Estimates, from a fitted model

# ML-estimated coefficient of thermal conductivity [W m⁻¹ K⁻¹]; ML-estimated Debye temperature [K]; ML-estimated point of fusion [K]
Yb7VBi10O28 1.57, 280, 1610
Mg2Ge0.41Si0.59 4.02, 530, 1344
Cu3NbS3.77Se0.23 (No. 215) 3.45, 290, 1387
Nb4GeS4 3.41, 350, 1788
rubidium ytterbium cadmium selenide RbYbCdSe3 1.15, 160, 1330
Cd(ClO3)2 1.65, 230, 526
CCeK2NaO7P2 1.76, 380, 1258
Cu3VS3.86Se0.14 3.96, 300, 1344
In0.94B0.06N 27.1, 400, 1589
neodymium scandium gallium oxide Nd2ScGaO6 3.32, 490, 2150
Sc3GeTe4 1.54, 240, 1633
GaSnTe3 0.74, 170, 835
titanium cobalt arsenide TiCoAs 10.1, 480, 1787
barium cadmium niobium oxide Ba3CdNb2O9 1.95, 390, 1984
ZnAg2SnTe4 1.17, 170, 964
NaAlSi3S8 1.27, 290, 1010